Mg4Zn2Ga3Pt3 in P63/mcm by ML-r2SCAN -> predicted VBM–CBM gap 0.0 eV